Throughout this document, values are a machine-learned model's estimates of what the named functional would produce, not calculations or measurements. Some random noise has been added.

Question: For Si (Fd-3m) containing an extra Li atom between lattice sites attached to a vacancy decorated with three Be on adjacent substitutional sites (remark: all defects neutral), what is the binding energy of the added interstitial in estimated HSE06? Answer: 1.9 eV.
Note on a vacancy decorated with one B and one P on adjacent substitutional sites in silicon: total binding energy (neutral cluster relative to all its separate neutral parts, positive if bound) with estimated HSE06 is 2.3 eV.
The pair binding strength (energy by which the neutral pair lies below its separate neutral constituents) that estimated HSE06 assigns to the Sc_i defect and substitutional La on the Ti site on neighbouring sites in TiO2 (P42/mnm) is 3.7 eV.
For the Mo3Si/Si(111) heterointerface hosting the F_i defect (remark: an idealized interface), the best-site segregation energy at the estimated r2SCAN level of theory is -0.8 eV.
The estimated HSE06 value of the complex binding energy (sum of the two neutral formation energies minus that of the neutral pair) for Cr occupying one Si site and the Nb_i defect side by side in Si (Fd-3m) is 2.20 eV.
The estimated HSE06 prediction for the capture energy (drop in energy on adding one neutral interstitial to the neutral cluster) of a vacancy whose nearest neighbours include two As in Ge (Fd-3m) with S at an interstitial site attached is 2.28 eV.
The entry for the RhSi (FeSi type)/Si(110) heterointerface hosting one F atom in an interstitial position (remark: an idealized interface) records the estimated r2SCAN segregation energy (best interface site versus semiconductor bulk, negative values favour pile-up) as -1.52 eV.
In the case of a single C interstitial at the Bi (arsenic type)/Si(111) interface (remark: an idealized interface), the interface segregation energy from estimated r2SCAN is -0.75 eV.
The short answer is that the estimated HSE06 total neutral-cluster binding energy for the vacancy-centred SnIn2V cluster in germanium is 2.58 eV.
For the Ir(111)/A-type sesquioxide-type La2O3(0001) stack with S at 13.1 atoms per nm² between the layers (remark: not checked against measurements), the estimated r2SCAN relaxed separation work (lower of the values for leaving the impurity on the film or on the substrate) is about 0.38 J/m².
Note on one Hf atom in place of a host B atom and Cl substituting for N in adjacent positions in the bulk hexagonal BN lattice (remark: all defects neutral): pair binding energy with estimated HSE06 is 4.13 eV.
For a defect pair in quartz-type GeO2 with an empty O lattice site next to one Ca atom in place of a host Ge atom, the binding energy (separated minus paired, all defects neutral) at the estimated HSE06 level of theory is 5.9 eV.
This section concerns the C adatom adjacent to an adsorbed F atom in monolayer MoSe2, whose pair binding energy (neutral charge states, negative if unbound) in estimated HSE06 is 1.3 eV.
Property: work of separation after relaxation; system: Ag(111) in contact with Nb2O5(111) (B-type pentoxide structure) across an interface containing an amount of O equivalent to 1/2 ML (remark: this method failed a lab check: a work of adhesion's change between two substrates); estimated r2SCAN+rVV10 value: 1.2 J/m2.
